Estimates, from a fitted model

# ML-estimated energy gap [eV]
monoclinic FeAsO (P2_1/c), 0.45
Co3O11Sn4, 2.2
GaBiSe3, 1.3
CdCuI4, 2.8
Fe0.9NbCo0.1O4, 1.9
Ba6Co(CN2)2N3, 1.6
orthorhombic Zn3Te0.2W1.8O9 (Pnma), 3.5
GaTe0.09Se0.91, 2.0